Output of a DFT surrogate for real and hypothetical materials (not first-principles results):

According to ML-r²SCAN+rVV10, monoclinic SiTeS [P2_1/c] has a universal anisotropy index of 4.9.
According to ML-r2SCAN, AuSc4Pt5 [P4/mmm] has a universal anisotropy index of 0.75.
At the ML-r2SCAN level, rhombohedral Sc3TaFe4 [R-3m] shows a universal anisotropy index of 0.41.
At the ML-r²SCAN+rVV10 level, triclinic C6H3KN8O9 [P-1] shows a universal anisotropy index of 3.3.
According to ML-r2SCAN, tetragonal ordered Zr3In0.75Ga0.25 [P4/mmm] has a universal anisotropy index of 0.56.
According to ML-r2SCAN, Zr4CoC2S [P-6m2] has a universal anisotropy index of 0.093.
According to ML-r2SCAN, cubic Pd5Pt5B2 [F-43m] has a universal anisotropy index of 0.34.
According to ML-r2SCAN, tetragonal PdGa2O4 [I4_1/a] has a universal anisotropy index of 1.72.
At the ML-r2SCAN level, ZrSc2Cu6Ni3C3 [P4/mmm] shows a universal anisotropy index of 0.86.
At the ML-r2SCAN level, tetragonal CaPrIrGa2 [P4/nmm] shows a universal anisotropy index of 0.57.
At the ML-r2SCAN level, monoclinic Y2Li2SeS3 [Cm] shows a universal anisotropy index of 0.283.
According to ML-r2SCAN, orthorhombic PbSc2O4 [Pnma] has a universal anisotropy index of 0.170.
According to ML-r2SCAN, tetragonal B5CN4 [I-4] has a universal anisotropy index of 0.265.
At the ML-r2SCAN level, Hf2V3Ni [R-3m] shows a universal anisotropy index of 0.129.
At the ML-r2SCAN level, monoclinic Nd3HoNi8B24 [Pm] shows a universal anisotropy index of 0.134.
According to ML-r²SCAN+rVV10, rhombohedral NaSbTe2 [R-3m] has a universal anisotropy index of 0.78.
At the ML-r²SCAN+rVV10 level, tetragonal LaOI (lanthanum oxyiodide) [P4/nmm] shows a universal anisotropy index of 2.68.
At the ML-r2SCAN level, tetragonal TaTi4GeC3 [P-4m2] shows a universal anisotropy index of 0.131.
According to ML-r²SCAN+U+rVV10, Mn2MoF8 [P-1] has a universal anisotropy index of 3.1.
According to ML-r2SCAN, orthorhombic Sc6TiAl10Ag5Hg [Pmma] has a universal anisotropy index of 0.32.
According to ML-r2SCAN, tetragonal Ba3La [P4/nmm] has a universal anisotropy index of 1.83.
According to ML-r2SCAN, orthorhombic TaIrRuPt [F222] has a universal anisotropy index of 0.31.
According to ML-r2SCAN, cubic ErSSe [Pm-3n] has a universal anisotropy index of 3.1.
At the ML-r²SCAN+U level, PbNi(SO3)2 [Cmc21] shows a universal anisotropy index of 1.02.
At the ML-r²SCAN+U level, triclinic FeAs(P2O7)2 [P1] shows a universal anisotropy index of 1.06.
According to ML-r2SCAN, cubic Bi12ZnO20 [I23] has a universal anisotropy index of 0.34.
According to ML-r2SCAN, monoclinic Ta4TiV7P6C6 [C2/c] has a universal anisotropy index of 0.32.
According to ML-r2SCAN, cubic CaScAl2Pt2W3 [Pm-3] has a universal anisotropy index of 0.126.
According to ML-r2SCAN, cubic HfNbC2 [Fd-3m] has a universal anisotropy index of 0.0214.
According to ML-r2SCAN, YBaGe [I4/mmm] has a universal anisotropy index of 0.32.
According to ML-r2SCAN, monoclinic Ba2Mg2Ga [C2/c] has a universal anisotropy index of 0.80.
At the ML-r2SCAN level, tetragonal La2CuInPt6 [P4mm] shows a universal anisotropy index of 0.52.